Estimates, from a fitted model

Each compound, then its ML-estimated bandgap [eV]
Cr1.67Cu0.33Se2.65 = 0.76
SrZrS1.52Se1.48 = 1.58
HfS0.71O1.29 = 3.94
Cl2O6Pd = 2.38
ErYO3 = 5.80
Na2Hg3Se4 = 1.47
Cs3VW3S13 = 1.42
LiP2 = 1.90